Estimates for ideal, clean interfaces

orthorhombic Pd₃S (001) on top of monoclinic La₂SiO₅ (100) by surrogate r2SCAN+rVV10 (remark: this method failed a lab check: work of separation) => W_sep 1.1 J m⁻²
R-3m Ti8C5(0001) on P63mc AlN(0001)A by surrogate r2SCAN+rVV10 (remark: this method failed a lab check: work of separation) => W_sep 4.49 J m⁻²
rhombohedral CaPtF₆ (011̄2) on top of rhombohedral NaNO₃ (101̄1) by surrogate r2SCAN+rVV10 => W_sep 0.48 J m⁻²
Fe (110)/Mo-terminated MoB₂ (0001) (rhombohedral MoB₂ structure) by surrogate r2SCAN+rVV10 (remark: this method has passed no lab check, and failed one on pairs that react) => W_sep 5.14 J m⁻²
MAX-phase V₂GaC (0001) on top of trigonal Sb₂Te (0001) by surrogate r2SCAN+rVV10 => W_sep 2.19 J m⁻²
tetragonal Mo₃B₂ (100) on top of hexagonal Mo₂GaC (101̄0) by surrogate r2SCAN+rVV10 => W_sep 3.73 J m⁻²
tetragonal MnAl (001) on top of rhombohedral LiCoO₂ (0001) by surrogate r2SCAN+rVV10 (remark: this method failed a lab check: work of separation) => W_sep 1.48 J m⁻²
B2 NdZn (111) on top of trigonal Ni₂In₃ (011̄1) by surrogate r2SCAN+rVV10 => W_sep 2.29 J m⁻²
cubic Mo₃Ga (110) on top of hexagonal close-packed Os (101̄1) by surrogate r2SCAN+rVV10 => W_sep 5.67 J m⁻²
body-centered cubic W (110) on top of tetragonal ZnF₂ (110) by surrogate r2SCAN+rVV10 (remark: this method failed a lab check: work of separation) => W_sep 1.08 J m⁻²
body-centered cubic K (100) on top of rhombohedral perovskite LaCuO₃ (112̄0) by surrogate r2SCAN+rVV10 => W_sep 1.82 J m⁻²
hexagonal MoP (101̄0) on top of tetragonal Hf₂Ge (101) by surrogate r2SCAN+rVV10 => W_sep 3.14 J m⁻²